TaS₂–1L-WSe₂ interface | ML-r²SCAN+rVV10 with HSE06 band edges (remark: this method failed a lab check) | n-SBH 1.94 eV
(101)-oriented monoclinic MgBe₈P₆ surface [P2₁/m], from the bulk band edges | ML-r²SCAN | ionization potential (IP) 4.48 eV
Ge/Si₀.₆₈₇₅Ge₀.₁₈₇₅Sn₀.₁₂₅ heterojunction, (001) orientation, at the in-plane lattice constant of Si₀.₇₅Ge₀.₂₅ | ML-HSE06 + SOC (remark: this method failed a lab check) | band offset VBM(Ge) − VBM(Si₀.₆₈₇₅Ge₀.₁₈₇₅Sn₀.₁₂₅) 0.41 eV
BaSnF4 [P4/nmm] | ML-r²SCAN+U | electron band mass 0.67 m_e